formula; symmetry; system; functional; remark; result
ZnTe/Zn0.875Mg0.125S0.375Te0.625 on In0.125Ga0.875As(110); -; -; ML-HSE06 with spin–orbit coupling; this method failed a lab check; valence band offset Ev(first layer) − Ev(second layer) 0.57 eV
monoclinic Mg3VO4; No. 13; -; ML-r2SCAN+U and HSE06; -; ε∞ 3.43
tetragonal PrLu3Cl8F4; No. 79; -; ML-r2SCAN+rVV10; -; G-modulus 18.1 GPa
tetragonal Ca2PtGa10; No. 139; -; ML-r2SCAN; -; ħω_p 4.68 eV
tetragonal CaNi(SO4)2; No. 79; -; ML-r2SCAN+U; -; mh* 6.9 mₑ
tetragonal CuMg2LaS4; No. 121; -; ML-r2SCAN+rVV10; -; isotopically pure average lattice thermal conductivity at 300 K (r2SCAN, BTE) 2.48 W m⁻¹ K⁻¹
C2/c CaGa4O7(100) on F-43m BAs(110); -; -; ML-r2SCAN+rVV10 with HSE06 band edges; -; valence band offset Ev(film) − Ev(substrate) -2.91 eV
monoclinic Ra2(O2)F2; No. 12; -; ML-r2SCAN+rVV10; -; G-modulus 28.0 GPa
F-43m GaSb (100)/I222 Ag2BaSnSe4 (001) stack; -; -; ML-r2SCAN+rVV10 with HSE06 band edges; -; valence band offset Ev(film) − Ev(substrate) 0.17 eV
orthorhombic MoPd(111) slab; No. 63; -; an ML model of the study of adsorption in HSE06+D4 (starting from r2SCAN's structures); -; HSE06-D4 Ead of O -1.43 eV
rhombohedral aluminium molybdate; No. 167; -; ML-r2SCAN; -; bulk modulus K 54 GPa
tetragonal ordered Cd0.5Zn0.5S; No. 122; N replacing S (NS); ML-r2SCAN+rVV10 with HSE06 band edges; further charges may be stable; (0/-) level relative to the valence band maximum 0.60 eV
GaSb0.75As0.25/In0.5625Al0.375Ga0.0625Sb grown on In0.375Al0.625As(001); -; -; ML-HSE06 with spin–orbit coupling; this method failed a lab check; conduction band offset Ec(second layer) − Ec(first layer) 0.00 eV
amorphous zirconium titanium oxide (Zr0.64Ti0.36O2); -; -; ML-r2SCAN+rVV10; a learned potential made the glass; modulus of elasticity 135 GPa
monoclinic Sc3Ta3TiGe3O20; No. 6; neutral Ge monovacancy (VGe), at the Ge-rich extreme; ML-r2SCAN; -; defect formation energy 9.41 eV
hexagonal zinc selenogallate; No. 194; for T = 300 K; ML-r2SCAN+rVV10; -; monoisotopic lattice thermal conductivity 5.0 W m⁻¹ K⁻¹